{"formula": "Mn3Cu4Ge2", "sg": "P-62m", "xc": "ML-r²SCAN", "bulk modulus [GPa]": 117}